Rough figures, taken from calculations and perturbed at random.

System: diffusion of tungsten-site platinum via tungsten vacancies in W (Im-3m, #229, bcc); functional: approximate r2SCAN meta-GGA; vacancy formation energy: about 3.56 eV.
With exchange and correlation described by approximate r2SCAN meta-GGA, the vacancy formation energy for diffusion of copper-site silicon via copper vacancies in Cu (Fm-3m, #225, fcc) is 1.27 eV.
For a system consisting of Ge migration by the vacancy mechanism in Ta (Im-3m, bcc, on Ta's site, paired with a vacancy of Ta), the approximate r2SCAN meta-GGA vacancy formation energy is 2.89 eV.
[approximate r2SCAN meta-GGA] The vacancy formation energy for Ga migration by the vacancy mechanism in Au (Fm-3m, fcc, on Au's site, paired with a vacancy of Au) is about 0.7 eV.
Next is diffusion of tantalum-site zirconium via tantalum vacancies in Ta (Im-3m, #229, bcc), where approximate r2SCAN meta-GGA puts the vacancy formation energy at about 3.39 eV.
Approximate r2SCAN meta-GGA predicts the vacancy formation energy for diffusion of tantalum-site niobium via tantalum vacancies in Ta (Im-3m, #229, bcc) to be about 2.63 eV.
In this work, the vacancy formation energy for diffusion of copper-site molybdenum via copper vacancies in Cu (Fm-3m, #225, fcc) at the approximate r2SCAN meta-GGA level is 1.3 eV.
The approximate r2SCAN meta-GGA number for the vacancy formation energy of Re migration by the vacancy mechanism in Al (Fm-3m, fcc, on Al's site, paired with a vacancy of Al) (remark: The lowest form has the vacancy as far from the guest as the definition allows, so they may repel, and be kept together only by the definition) is 0.38 eV.
The vacancy formation energy that approximate r2SCAN meta-GGA assigns to diffusion of tungsten-site cobalt via tungsten vacancies in W (Im-3m, #229, bcc) is about 3.8 eV.
What does approximate r2SCAN meta-GGA give for the vacancy formation energy of diffusion of niobium-site chromium via niobium vacancies in Nb (Im-3m, #229, bcc)? 3.09 eV.
Entry for diffusion of aluminum-site platinum via aluminum vacancies in Al (Fm-3m, #225, fcc): approximate r2SCAN meta-GGA vacancy formation energy = about 1.28 eV.
